Output of a DFT surrogate for materials that may not exist

With ML-r²SCAN with HSE06's shift, we obtain for amorphous Hf46B44Ti10 oxide (remark: a learned potential made the glass; this method failed a lab check) an estimated Tauc gap of 4.4 eV.
Calculations on amorphous 55B2O3-33.3BaO-11.7La2O3 (mol%) with ML-r²SCAN with HSE06's shift (remark: a learned potential made the glass; this method failed a lab check) yield an estimated Tauc gap of 6.4 eV.
With ML-r²SCAN with HSE06's shift, we obtain for amorphous 40.8Al2O3-40ZnO-19.2B2O3 (mol%) (remark: a learned potential made the glass; this method failed a lab check) an estimated Tauc gap of 4.6 eV.
Calculations on amorphous Fe52Mg48 oxide with ML-r²SCAN with HSE06's shift (remark: a learned potential made the glass; this method failed a lab check) yield an estimated Tauc gap of 4.0 eV.
With ML-r²SCAN with HSE06's shift, we obtain for amorphous 70.9TeO2-12.8Nb2O5-12.8GeO2-3.5Bi2O3 (mol%) (remark: a learned potential made the glass; this method failed a lab check) an estimated Tauc gap of 3.7 eV.
With ML-r²SCAN with HSE06's shift, we obtain for amorphous 57.5Ta2O5-42.5BaO (mol%) (remark: a learned potential made the glass; this method failed a lab check) an estimated Tauc gap of 4.9 eV.
With ML-r²SCAN with HSE06's shift, we obtain for amorphous 82TiO2-18ZrO2 (mol%) (remark: a learned potential made the glass; this method failed a lab check) an estimated Tauc gap of 4.1 eV.
With ML-r²SCAN with HSE06's shift, we obtain for amorphous 51.7Al2O3-33.3MgO-15La2O3 (mol%) (remark: a learned potential made the glass; this method failed a lab check) an estimated Tauc gap of 6.0 eV.
Calculations on amorphous 43.9SiO2-27.8TiO2-21.4ZrO2-7Al2O3 (mol%) with ML-r²SCAN with HSE06's shift (remark: a learned potential made the glass; this method failed a lab check) yield an estimated Tauc gap of 4.5 eV.
With ML-r²SCAN with HSE06's shift, we obtain for amorphous Ba45Ta37Hf13Al5 oxide (remark: a learned potential made the glass; this method failed a lab check) an estimated Tauc gap of 5.3 eV.
With ML-r²SCAN with HSE06's shift, we obtain for a-Sb37Ge12Te51 (remark: a learned potential made the glass; this method failed a lab check) an estimated Tauc gap of 0.5 eV.
With ML-r²SCAN with HSE06's shift, we obtain for amorphous 71TiO2-21.5ZrO2-7.5B2O3 (mol%) (remark: a learned potential made the glass; this method failed a lab check) an estimated Tauc gap of 4.1 eV.
With ML-r²SCAN with HSE06's shift, we obtain for amorphous 62.6Al2O3-27.6GeO2-9.8ZrO2 (mol%) (remark: a learned potential made the glass; this method failed a lab check) an estimated Tauc gap of 5.2 eV.
With ML-r²SCAN with HSE06's shift, we obtain for a-Si0.71Nb0.29O1.234N0.608 (remark: a learned potential made the glass; this method failed a lab check) an estimated Tauc gap of 3.5 eV.
Calculations on amorphous Al60Ta24Sr16 oxide with ML-r²SCAN with HSE06's shift (remark: a learned potential made the glass; this method failed a lab check) yield an estimated Tauc gap of 5.2 eV.
With ML-r²SCAN with HSE06's shift, we obtain for amorphous 56.6Ta2O5-20.4Y2O3-23SiO2 (mol%) (remark: a learned potential made the glass; this method failed a lab check) an estimated Tauc gap of 4.9 eV.